ML-r2SCAN predicts that Co4Si3B in Pm has a volume of 10.18 Å³/atom.
ML-r2SCAN+U gives Cu1 O7 Ta2 Zn1 in No. 29 a volume of 11.2 Å³/atom.
ML-r2SCAN gives N4 Sc1 Si1 Ta1 in No. 76 a volume of 11.0 Å³/atom.
ML-LDA gives Ba1 K2 S2 in No. 164 a volume of 30.4 Å³/atom.
ML-HSE06 predicts that Ge1 O9 Rb2 Si3 in No. 176 has a volume of 13.1 Å³/atom.
ML-r2SCAN gives Ag7 F5 Y1 in No. 44 a volume of 15.9 Å³/atom.
ML-r2SCAN+U predicts that MnSe2Pt5 in C2/c has a volume of 17.5 Å³/atom.
ML-r2SCAN gives Cl4 Np1 Sc4 in No. 15 a volume of 23.3 Å³/atom.